## thorium hafnium iridium oxide (Th₁₀Hf₅IrO₃₂) [P2]
ML-r2SCAN results
formation energy per atom: -3.74 eV per atom

## Sb2Te3 [P21/c]
ML-r2SCAN+rVV10 results
formation energy per atom: -0.08 eV per atom

## Nb2MoGe2 [P4/mmm]
ML-r2SCAN results
formation energy per atom: -0.29 eV per atom

## strontium calcium mercury fluoride (SrCa₂HgF₈) [Pmmm]
ML-r2SCAN results
formation energy per atom: -3.59 eV per atom

## vanadium copper tungsten oxide (V₄Cu₂W₄O₁₅) [R3]
ML-r2SCAN+U results
formation energy per atom: -1.99 eV per atom

## bismuth osmium sulfide (Bi₅Os₂S₁₂) [C2/m]
ML-r2SCAN+rVV10 results
formation energy per atom: -0.33 eV per atom

## yttrium indium silicide (Y₂In₃Si₂) [C2/m]
ML-r2SCAN results
formation energy per atom: -0.53 eV per atom

## Au₃LuO₂₀V₂Y₆ [Pbcm]
ML-HSE06 results
formation energy per atom: -2.65 eV per atom

## Be₁₂PoS₁₅Zn₄ [Cm]
ML-r2SCANh results
formation energy per atom: -1.09 eV per atom

## Mo24Sn7P [Im-3]
ML-r2SCAN results
formation energy per atom: -0.01 eV per atom

## magnesium zirconium vanadium oxide (Mg₂₃Zr₄VO₃₂) [Cmmm]
ML-r2SCAN0 results
formation energy per atom: -3.11 eV per atom

## Co₅Cu₃Be₈ intermetallic [Pm-3m]
ML-r2SCAN results
formation energy per atom: -0.18 eV per atom

## GeKNa₃Te₄ [C2]
ML-r2SCAN+rVV10 results
formation energy per atom: -0.81 eV per atom

## yttrium titanium nitride (YTiN₂) [P4/n]
ML-r2SCAN results
formation energy per atom: -1.80 eV per atom

## As₃SSc₄ [Cmmm]
ML-r2SCAN+rVV10 results
formation energy per atom: -1.78 eV per atom

## Ba3Co6Ge5Pt6 [I4mm]
ML-r2SCAN results
formation energy per atom: -0.44 eV per atom